ML-r²SCAN gives alpha-Li2MnSnS4 (temperature: 300) a mean lattice thermal conductivity with one isotope of each element at 300 K by the Boltzmann equation in r2SCAN of 6.1 W/(m K).

ML-r²SCAN+U predicts that CoNbF6 (space group I4/mmm, #139) (remark: without LO-TO splitting) has a highest zone-center phonon of 660 cm-1.

ML-r²SCAN gives Na6Sc2N2O11 (space group C222, #21) an electron effective mass of 1.65 m_e.

ML-r²SCAN+rVV10 with HSE06 band edges predicts that single-layer SnSe2/Ag(110) (remark: this method failed a lab check) has an electron barrier of 0.02 eV.

ML-r²SCAN+U and HSE06 predicts that Sr2SnWO6 (space group P2_1/c, #14) has a static dielectric constant of 31.3.

ML-r²SCAN predicts that CdTiSe3 (space group C2/m, #12) has a predicted band gap of 0.35 eV.

ML-PBE0 gives BaAuO2 (space group C2/m, #12) a predicted band gap of 3.52 eV.

ML-r²SCAN gives Ti3PdPt2Sn3 (space group P-62m, #189) a shear modulus of 54 GPa.

ML-r²SCAN predicts that ordered Hf1.5Zr0.5GeC (space group R3m, #160) (remark: without LO-TO splitting) has a highest zone-center phonon of 588 cm-1.

ML-r²SCAN+rVV10 predicts that Gd2GeI2 (space group P-3m1, #164) has a mean lattice thermal conductivity with one isotope of each element at 300 K by the Boltzmann equation in r2SCAN of 4.3 W/(m K).

ML-r²SCAN+rVV10 gives amorphous Sn50In32Al18 oxide (remark: a learned potential made the glass) a Young's modulus of 126 GPa.

ML-r²SCAN gives a (031)-oriented surface of Hf3Pt3NiInAu2 (space group Imm2, #44) a surface energy of 1.59 J/m2.

ML-r²SCAN predicts that Ba2LaSc6 (space group P6/mmm, #191) has a shear modulus of 17.2 GPa.

ML-r²SCAN predicts that amorphous SiO2/HfO2 with an oxide layer of 50% Ga and 50% Pa (remark: a learned potential made the glass; this method failed a lab check; the HfO2 is largely crystalline) has a threshold shift of -0.034 V.

ML-r²SCAN predicts that La3LiSiS7 (space group P6_3, #173) (at a temperature of 300 K) has an isotopically pure lattice thermal conductivity of 2.59 W/(m K).

ML-r²SCAN with hybrid band edges predicts that amorphous Zr2Nb2O9 on GaN (remark: a learned potential made the glass; this method failed a lab check) has an electron barrier of 0.93 eV.

ML-r²SCAN+U predicts that Ba4Mn3TiO12 (space group R-3m, #166) (at a temperature of 300 K) has an isotopically pure lattice thermal conductivity of 6.0 W/(m K).

ML-HSE06 + spin-orbit coupling gives a Ga0.25Al0.75As/GaP0.5625As0.4375 heterostructure, (110) orientation, at the in-plane lattice constant of GaAs (remark: this method failed a lab check) an electron barrier from the first layer into the second of -0.03 eV.

ML-r²SCAN+D3 predicts that non-crystalline As–Sb–S (67 at.% As, 9 at.% Sb and 24 at.% S) (remark: a learned potential made the glass) has a predicted gap without tail states of 1.38 eV.

ML-r²SCAN predicts that K6BiMo2AtO14 (space group R-3m) has a static dielectric constant of 13.0.

ML-r²SCAN+rVV10 predicts that CsLuSi2O6 (space group C2/c, #15) has a bulk modulus of 102 GPa.

ML-r²SCAN+rVV10 with HSE06 band edges gives phosphorus-site carbon in ordered InAs0.5P0.5 (space group R3m, #160) (remark: further charges may be stable) a transition level above valence band (0/-1) of 0.02 eV.

ML-r²SCAN predicts that the (100) surface of Cs2AgVSe2S2 (space group Fdd2) has a surface energy of 0.15 J/m2.

ML-HSE06 predicts that non-crystalline Si–Sb–S (13 at.% Si, 17 at.% Sb and 70 at.% S) (remark: a learned potential made the glass) has a predicted gap without tail states of 2.64 eV.